Machine-learning estimates, not calculations

According to surrogate HSE06, a Sn_La substitution next to a Fe interstitial in rhombohedral LaAlO3 (remark: shallow levels aren't counted) has a thermodynamic charge transition level (+1/0) from the valence band of 3.59 eV.